{"formula": "Ca3NiGa3", "sg": "#12", "xc": "ML-DFT (r2SCAN)", "absorption cross section per unit volume of a small sphere in water from 700 to 1350 nm [μm²/μm³]": 6.01}
{"formula": "Ir4Pb3Si", "sg": "#6", "xc": "ML-DFT (r2SCAN)", "absorption cross section per unit volume of a small sphere in water from 700 to 1350 nm [μm²/μm³]": 4.48}
{"formula": "Ir6Mo5O", "sg": "#55", "xc": "ML-DFT (r2SCAN)", "absorption cross section per unit volume of a small sphere in water from 700 to 1350 nm [μm²/μm³]": 3.00}
{"formula": "Hf11Ge4BiN", "sg": "#166", "xc": "ML-DFT (r2SCAN)", "absorption cross section per unit volume of a small sphere in water from 700 to 1350 nm [μm²/μm³]": 5.12}